Estimates from a network trained on simulations for possibly hypothetical materials (not simulated directly).

At the ML-r2SCAN level, Ca9Sc8MnCr3Si3 (P63/mmc) shows a lowest plasma frequency of 0.98 eV. According to ML-r2SCAN, tetragonal CaPd<sub>2</sub>SiAs (No. 129) has a lowest plasma frequency of 4.06 eV. According to ML-r2SCAN, tetragonal Sr<sub>4</sub>Zn<sub>7</sub>Ga<sub>2</sub>SiGe<sub>6</sub> (No. 127) has a lowest plasma frequency of 1.33 eV. At the ML-r2SCAN level, Ba2AuZn3Al4 (P-4m2) shows a lowest plasma frequency of 3.96 eV. According to ML-r2SCAN, Zr4RhIr (I422) has a lowest plasma frequency of 2.69 eV. According to ML-r2SCAN, tetragonal TaAu<sub>3</sub>Cu<sub>2</sub> (No. 123) has a lowest plasma frequency of 5.20 eV. According to ML-r2SCAN, orthorhombic Ca<sub>2</sub>Al<sub>8</sub>PdAu (No. 63) has a lowest plasma frequency of 3.28 eV. At the ML-r2SCAN level, HoCo₂Ge₂ (I4/mmm) shows a lowest plasma frequency of 3.00 eV. At the ML-r2SCAN level, monoclinic Pd<sub>2</sub>AgTe<sub>8</sub> (No. 12) shows a lowest plasma frequency of 3.05 eV. At the ML-r2SCAN level, tetragonal Zr<sub>4</sub>AlPt (No. 97) shows a lowest plasma frequency of 2.16 eV. According to ML-r2SCAN, TbRh₄As₂ (P4₂/mnm) has a lowest plasma frequency of 2.89 eV. At the ML-r2SCAN level, tetragonal Mg<sub>2</sub>Ni<sub>3</sub>PdP<sub>4</sub> (No. 115) shows a lowest plasma frequency of 3.60 eV. According to ML-r2SCAN, monoclinic Co<sub>3</sub>Pd (No. 8) has a lowest plasma frequency of 5.48 eV. According to ML-r2SCAN, hexagonal Y<sub>8</sub>MnIn<sub>3</sub> (No. 186) has a lowest plasma frequency of 1.03 eV. At the ML-r2SCAN level, monoclinic Au<sub>3</sub>MgIr<sub>2</sub> (No. 6) shows a lowest plasma frequency of 3.43 eV. According to ML-r2SCAN, orthorhombic Nb<sub>3</sub>Si<sub>4</sub>Tc<sub>5</sub> (No. 62) has a lowest plasma frequency of 1.68 eV. At the ML-r2SCAN level, tetragonal Ca<sub>3</sub>Zn<sub>2</sub>GaSiGe<sub>2</sub> (No. 129) shows a lowest plasma frequency of 1.38 eV. According to ML-r2SCAN, hexagonal CoAl<sub>5</sub> (No. 182) has a lowest plasma frequency of 3.30 eV. According to ML-r2SCAN, MnYRh2 (P4/mmm) has a lowest plasma frequency of 4.33 eV. According to ML-r2SCAN+U, SrAlCr2O8 (Cm) has a lowest plasma frequency of 0.32 eV. At the ML-r2SCAN level, Ba4ZnCo (P4/mmm) shows a lowest plasma frequency of 1.44 eV. According to ML-r2SCAN, rhombohedral Sr<sub>2</sub>InSi (No. 166) has a lowest plasma frequency of 1.82 eV. At the ML-r2SCAN level, MnPd7Te2 (I4/mmm) shows a lowest plasma frequency of 3.48 eV. According to ML-r2SCAN, tetragonal IrFe<sub>2</sub>B<sub>2</sub>C (No. 139) has a lowest plasma frequency of 2.49 eV. According to ML-r2SCAN, tetragonal TiCuPd<sub>6</sub> (No. 123) has a lowest plasma frequency of 3.96 eV. According to ML-r2SCAN, orthorhombic V<sub>4</sub>GaFe<sub>3</sub>Ru<sub>6</sub>Au<sub>10</sub> (No. 69) has a lowest plasma frequency of 2.27 eV. At the ML-r2SCAN level, tetragonal W<sub>5</sub>CrAl<sub>2</sub> (No. 139) shows a lowest plasma frequency of 2.89 eV. According to ML-r2SCAN, tetragonal SrLa<sub>3</sub>Ge<sub>8</sub> (No. 115) has a lowest plasma frequency of 2.73 eV. According to ML-r2SCAN, Sr4TlGe (C2/c) has a lowest plasma frequency of 1.00 eV. At the ML-r2SCAN+rVV10 level, rhombohedral La<sub>5</sub>Gd<sub>3</sub>P<sub>8</sub> (No. 166) shows a lowest plasma frequency of 0.63 eV. According to ML-r2SCAN, MnFe4Au5 (Cmmm) has a lowest plasma frequency of 5.20 eV. At the ML-r2SCAN level, HfMn6As4 (P-6m2) shows a lowest plasma frequency of 1.61 eV.